Task: estimate the ML-r2SCAN result for SrPt₂In₃ in Cmcm.
Answer: 400–700 nm absorption cross section per volume of a sphere in water in the small-particle limit 18.3 μm²/μm³

Task: estimate the ML-r2SCAN result for Sr₃Mg₂₂Ag₃Ir₂Au in C2/m.
Answer: 400–700 nm absorption cross section per volume of a sphere in water in the small-particle limit 20.8 μm²/μm³

Q: What does ML-r2SCAN give for MgSc₂CoPt₄ in Cmmm?
A: The 400–700 nm absorption cross section per volume of a sphere in water in the small-particle limit is 16.3 μm²/μm³.

Q: What does ML-r2SCAN give for Gd3Y2NbN6 in C2/m?
A: The 400–700 nm absorption cross section per volume of a sphere in water in the small-particle limit is 9.7 μm²/μm³.